Ni6BiO8 in Immm, (011) surface; ML-DFT (r2SCAN); surface formation energy: 0.93 J/m2